ML-r2SCAN+rVV10 predicts that a-GeAsTe (atomic ratio Ge:As:Te = 11:53:36) (remark: a learned potential made the glass) has a formation energy of 0.1 eV/atom.
ML-r2SCAN+rVV10 gives Sr3Gd2Mg3Rh4N4O24 in No. 229 an estimated band gap of 0.9 eV.
ML-r2SCAN with HSE06 band edges gives Sr on Ge's site in PdGe11O24 in C2 (remark: further charges may be stable) a transition level above valence band (+1/0) of 0.8 eV.
ML-r2SCAN predicts that a solid solution of copper in titanium at a temperature of 650 K has a free energy of segregation to grain boundaries of -0.4 eV.